* LaZn2AsN4 (space group I-42m): ML-DFT-r2SCAN static dielectric constant 18